The following values are all machine-learning estimates of the named functional's results, rather than calculations or measurements. Some random noise has been added.

For Ga on Ge's site next to Zn on Ge's site in diamond-cubic Ge (Fd-3m), the binding energy (positive if they attract) (between neutral defects) at the surrogate HSE06 level of theory is 0.1 eV.
The surrogate HSE06 prediction for the binding energy (positive if they attract) (between neutral defects) of Zr on Ge's site next to interstitial Mo in diamond-cubic Ge (Fd-3m) is 2.2 eV.
The pairing energy (neutral pair from neutral constituents, energy cost of separating the pair) for a defect pair of an Al-for-Ga substitution and an Al interstitial defect in zinc-blende gallium monophosphide (F4̄3m), according to surrogate HSE06, is 0.4 eV.
The surrogate HSE06 result for the binding energy (positive if they attract) (between neutral defects) of the (Zn$_{\mathrm{Si}}$ + Co$_{\mathrm{Si}}$) complex in diamond cubic Si is 0.5 eV.
For the segregation energy (final minus initial energy as the dopant leaves the semiconductor interior for the best interface site) of one Al atom in an interstitial position at the interface of YGa6 on Si(100) (remark: an idealized interface), surrogate r2SCAN yields -1.8 eV.
Modelling a single F interstitial at the interface of ScSi (CrB type) on Si(111) (remark: an idealized interface) with surrogate r2SCAN, one finds that the dopant segregation energy (positive if the dopant prefers the semiconductor interior to every interface site) is -2.3 eV.
Surrogate HSE06 predicts the E<sub>b</sub> for neutral pair from neutral constituents (energy released on pairing) for the (F<sub>i</sub>–V<sub>As</sub>) defect complex in cubic boron arsenide (F-43m, #216) to be 4.91 eV.
The table lists the surrogate HSE06 interstitial trapping energy for one vanadium atom in an interstitial position trapped by a monovacancy with three As substituted in its first shell in diamond cubic Si (Fd-3m) (remark: all defects neutral) as about 2.1 eV.
Surrogate HSE06 predicts the incremental binding energy (separate cluster and interstitial minus the combined complex, all neutral) for a single BeV defect in α-germanium after capturing interstitial Nb to be about 3.41 eV.
If surrogate HSE06 is used for Zn on Si's site next to interstitial Pd in diamond cubic Si (Fd-3m), the resulting binding energy of the complex for neutral defects (energy cost of separating the pair) is about 1.4 eV.
Entry for substitutional Se at the interface of V on Si(110) (remark: an idealized interface): surrogate r2SCAN dopant segregation energy (best interface site relative to the semiconductor interior, negative if the interface is preferred) = -1.69 eV.
When Ba(110) on TiN(110) with 4.0 atoms/nm² of C where the two meet (remark: not checked against measurements) is treated with surrogate r2SCAN, the relaxed separation work is 2.2 J m-2.
